Rough figures, taken from calculations and perturbed at random

approximate HSE06 gives Ba on Hf's site next to In on Hf's site in monoclinic HfO2 in P21/c (remark: the host may rearrange around Ba_Hf–In_Hf(-1)) a transition level above valence band (-1/-3) of 1.78 eV.
approximate HSE06 gives the N-Mg pair (NO–MgZn) in monoclinic IGZO in P2/m, No. 10 (ordered alloy) a transition level above valence band (0/-1) of 1.96 eV.
approximate HSE06 gives the Si-Pt pair (Si_i–Pt_Si) in diamond cubic silicon (remark: Pt_Si–Si_i(0) has rearranged away from the named sites) a binding energy (positive if they attract) (between neutral defects) of 3.58 eV.
approximate r2SCAN gives diffusion of interstitial B in wurtzite beryllia (charge state +3) (remark: r2SCAN's barrier changed by +0.32 eV from the smaller supercell to the larger, so it may not be converged in the cell's size) a migration barrier (in all three dimensions) of 1.17 eV.